# Properties predicted by machine learning for materials that may not exist (not calculations)

Within ML-r2SCAN+rVV10 with HSE06 band edges, P-3m1 MgO2H2(0001) on F-43m GaAs(111)A, fit 2 is found to have a valence offset (film less substrate) of -2.96 eV.

Within ML-r2SCAN+rVV10 with HSE06 band edges, NaCl(100) (Fm-3m)/SiO2(101) (I-42d) is found to have a valence offset (film less substrate) of 1.73 eV.

Si3N4(10-10) (P31c)/Ga2O3(01-12) (R-3c) was studied in ML-r2SCAN+rVV10 with HSE06 band edges, where its valence offset (film less substrate) equals 2.11 eV.

Within ML-r2SCAN+rVV10 with HSE06 band edges, TiO2(100) (P42/mnm)/CaBr2(110) (Pnnm), lattice match 2 is found to have a valence offset (film less substrate) of -0.76 eV.

Sr4As2O(001) (I4/mmm)/GeO2(110) (P42/mnm), lattice match 2 was studied in ML-r2SCAN+rVV10 with HSE06 band edges, where its valence offset (film less substrate) equals 3.49 eV.

GaO2H(100) (Pnma)/Te(10-10) (P3121) was studied in ML-r2SCAN+rVV10 with HSE06 band edges, where its valence offset (film less substrate) equals -3.93 eV.

Within ML-r2SCAN+rVV10 with HSE06 band edges, Pnma LaInO3(100) on P3221 SiO2(10-11), fit 2 is found to have a valence offset (film less substrate) of 1.78 eV.

TiS3(001) (P21/m)/CdCN2(11-20) (R-3m) was studied in ML-r2SCAN+rVV10 with HSE06 band edges, where its valence offset (film less substrate) equals -0.38 eV.

Al2O3(01-12) (R-3c)/Ge3N4(10-10) (P31c) was studied in ML-r2SCAN+rVV10 with HSE06 band edges, where its valence offset (film less substrate) equals -2.12 eV.

Within ML-r2SCAN+rVV10 with HSE06 band edges, LaAlO3(110) (Pm-3m)/GaSb(110) (F-43m) is found to have a valence offset (film less substrate) of -3.64 eV.

Pnma Sr3GeO(010) on I4/mmm Ba2ZnN2(001) was studied in ML-r2SCAN+rVV10 with HSE06 band edges, where its valence offset (film less substrate) equals 0.99 eV.

Within ML-r2SCAN+rVV10 with HSE06 band edges, AlGaAs2(100) (P-4m2) [zincblende (110)]/CaCl2(010) (Pnnm) is found to have a valence offset (film less substrate) of 3.58 eV.

NaBr(100) (Fm-3m)/Si(100) (Fd-3m), lattice match 2 was studied in ML-r2SCAN+rVV10 with HSE06 band edges, where its valence offset (film less substrate) equals -3.00 eV.

Within ML-r2SCAN+rVV10 with HSE06 band edges, Pnma YF3(010) on P-4m2 InGaP2(001) [zincblende (100)] is found to have a valence offset (film less substrate) of -6.14 eV.

P63/mmc MoS2(0001) on F-43m InP(111)A, fit 3 was studied in ML-r2SCAN+rVV10 with HSE06 band edges, where its valence offset (film less substrate) equals -0.68 eV.

Within ML-r2SCAN+rVV10 with HSE06 band edges, RbMnF3(100) (Pm-3m)/GdNbO4(010) (C2/c) (remark: 4f levels left out) is found to have a valence offset (film less substrate) of 1.38 eV.

RbDyS2(10-14) (R-3m)/ZnAl2O4(111) (Fd-3m) was studied in ML-r2SCAN+rVV10 with HSE06 band edges (remark: 4f levels left out), where its valence offset (film less substrate) equals 1.50 eV.

PbF4(001) (I4/mmm)/BaSnO3(100) (Pm-3m) was studied in ML-r2SCAN+rVV10 with HSE06 band edges, where its valence offset (film less substrate) equals -2.97 eV.

RbLaS2(0001) (R-3m)/CaPtF6(01-12) (R-3) was studied in ML-r2SCAN+rVV10 with HSE06 band edges, where its valence offset (film less substrate) equals 3.63 eV.

Within ML-r2SCAN+rVV10 with HSE06 band edges, Na2Se(110) (Fm-3m)/AgInTe2(001) (I-42d) is found to have a valence offset (film less substrate) of -1.23 eV.

Within ML-r2SCAN+rVV10 with HSE06 band edges, Cu2ZnGeSe4(101) (I-42m)/BaSnO3(110) (Pm-3m), lattice match 2 is found to have a valence offset (film less substrate) of 2.50 eV.

Within ML-r2SCAN+rVV10 with HSE06 band edges, Ca2Ge(100) (Pnma)/NaNO3(0001) (R-3c) is found to have a valence offset (film less substrate) of 4.71 eV.

Within ML-r2SCAN+rVV10 with HSE06 band edges, CaTiO3(010) (Pnma)/BaS(100) (Fm-3m) is found to have a valence offset (film less substrate) of -1.71 eV.

Within ML-r2SCAN+rVV10 with HSE06 band edges, Ga2AsP(100) (P-4m2) [zincblende (110)]/RuS2(100) (Pa-3) is found to have a valence offset (film less substrate) of 0.94 eV.